Task: estimate the ML-DFT (r2SCAN) result for KV4S5O5F in P-1.
Answer: C66 22.0 GPa

Q: What does ML-DFT (r2SCAN) give for monoclinic NbY2LiO6 in #14?
A: The C66 is 67.3 GPa.

Q: What does ML-DFT (r2SCAN) give for Zn6InGa2Ir3 in Ama2?
A: The C66 is 62.0 GPa.

Q: What does ML-DFT (r2SCAN) give for CaYRh2In4 in Amm2?
A: The C66 is 63.9 GPa.